Surrogate-model predictions

Compound & Space group & System & Functional & Remark & Result \\
\hline
monoclinic ZrO2 & P21/c & O on Zr's site next to Ta on Zr's site & ML-estimated DFT-HSE06 & shallow levels aren't counted & double donor level (+/2+) above Ev 1.3 eV \\
sinoite (Si2N2O) & - & substitutional Ga on the Si site next to substitutional Al on the Si site & ML-predicted DFT-HSE06 & shallow levels aren't counted & donor level (0/+) above Ev 0.15 eV \\